Machine-learning estimates, not calculations

At the surrogate r2SCAN+rVV10 level, P42/nmc ZrO2(001) on Pnma Sr3GeO(010) shows a separation work of 1.38 J/m^2.
At the surrogate r2SCAN+rVV10 level, a Nb5Si3(100)/MgSiN2(010) stack (remark: this method failed a lab check: work of separation) shows a separation work of 2.51 J/m^2.
At the surrogate r2SCAN+rVV10 level, a TaAs2(20-1)/Sc2C(0001) stack shows a separation work of 3.42 J/m^2.
At the surrogate r2SCAN+rVV10 level, the ZrSiO4(101) (zircon structure)/V(110) interface (remark: this method failed a lab check: a work of adhesion's change between two substrates) shows an ideal work of separation (W_sep) of 1.97 J/m^2.
According to surrogate r2SCAN+rVV10, Sc(0001) on ReB2(10−10) (rhenium diboride structure) (remark: this method has passed no lab check, and failed one on pairs that react) has an ideal work of separation (W_sep) of 5 J/m^2.
According to surrogate r2SCAN+rVV10, a MoB2(10-14)/BaCu2S2(001) stack (remark: this method failed a lab check: work of separation) has a separation work of 2.5 J/m^2.
According to surrogate r2SCAN+rVV10, a ferroelectric orthorhombic HfO2(110)/hexagonal MoS2(0001) stack has a separation work of 0.54 J/m^2.
At the surrogate r2SCAN+rVV10 level, an YB12(111)/Ta2GaC(0001) stack shows a separation work of 8.02 J/m^2.
At the surrogate r2SCAN+rVV10 level, a BiTi8O7(010)/TmMg(110) stack shows a separation work of 2.3 J/m^2.
According to surrogate r2SCAN+rVV10, Pm-3m SrTl(111) on P63/mmc Zr3Al3C5(0001) has a separation work of 1.69 J/m^2.
At the surrogate r2SCAN+rVV10 level, a Ta2Si(211)/RbNdS2(10-14) stack (remark: this method failed a lab check: work of separation) shows a separation work of 1.18 J/m^2.
According to surrogate r2SCAN+rVV10, a rhombohedral CuAlO2(01-12)/AlP(110) stack has a separation work of 0.73 J/m^2.
At the surrogate r2SCAN+rVV10 level, the TiSi2(001) (C49 structure)/Sb(0001) interface (remark: this method has passed no lab check, and failed one on pairs that react) shows an ideal work of separation (W_sep) of 0.85 J/m^2.
At the surrogate r2SCAN+rVV10 level, a TbZn(110)/Ni3Se2(01-12) stack shows a separation work of 2.63 J/m^2.
According to surrogate r2SCAN+rVV10, the V-ended VB2(0001) (aluminium diboride structure)/K(110) interface (remark: this method has passed no lab check, and failed one on pairs that react) has an ideal work of separation (W_sep) of 0.82 J/m^2.
According to surrogate r2SCAN+rVV10, a Ta2AlC(0001)/tetragonal ZrO2(001) stack (remark: this method failed a lab check: work of separation) has a separation work of 2.79 J/m^2.
At the surrogate r2SCAN+rVV10 level, a hexagonal NbN(10-10)/GeS(001) stack (remark: this method failed a lab check: work of separation) shows a separation work of 0.63 J/m^2.
At the surrogate r2SCAN+rVV10 level, a NbP(101)/KCl(110) stack (remark: this method failed a lab check: work of separation) shows a separation work of 0.53 J/m^2.
According to surrogate r2SCAN+rVV10, the HfO2(−111) (baddeleyite structure)/Tl(0001) interface (remark: this method failed a lab check: a work of adhesion's change between two substrates) has an ideal work of separation (W_sep) of 0.54 J/m^2.
According to surrogate r2SCAN+rVV10, a Pd4S(100)/Bi2SiO5(110) stack (remark: this method failed a lab check: work of separation) has a separation work of 1.31 J/m^2.
At the surrogate r2SCAN+rVV10 level, a NiMnSb(100)/ScNiSb(110) stack (remark: this method failed a lab check: work of separation) shows a separation work of 2.57 J/m^2.
According to surrogate r2SCAN+rVV10, a monoclinic MoO2(10-1)/TaSi2(0001) stack has a separation work of 2.3 J/m^2.
At the surrogate r2SCAN+rVV10 level, a Bi2Ru2O7(111)/IrGe4(0001) stack shows a separation work of 2.13 J/m^2.
According to surrogate r2SCAN+rVV10, a Ti3AlN(111)/ZrNi3(0001) stack has a separation work of 4.1 J/m^2.